ML estimates for known or invented materials

Ag₂HfGeO₅ (space group Pnma), point defect V(O); ML-HSE06 (remark: further charges may be stable); transition level ε(0/+1) measured from the VBM 1.5 eV
amorphous Si52Sr31Al17 oxide; ML-r2SCAN+rVV10 (remark: a learned potential made the glass); modulus of elasticity 67 GPa